Surrogate-model predictions

Sc(0001) on Mo-ended SrMoO3(001) (cubic perovskite structure) by ML-estimated r2SCAN+rVV10 (remark: this method has passed no lab check, and failed one on pairs that react) → work of separation (WoS) 3.42 J m-2
P63/mmc ZrNi3(10-10) on Pm-3m YZn(111) by ML-estimated r2SCAN+rVV10 → work of interfacial separation 3.52 J m-2